Rough figures, taken from calculations and perturbed at random

When fluorine incorporated on the oxygen sublattice (F_O) in monoclinic HfO2 (P2_1/c, no. 14) is calculated with approximate HSE06 hybrid DFT, the charge-state transition level (0/1−) under the CBM is 0.14 eV.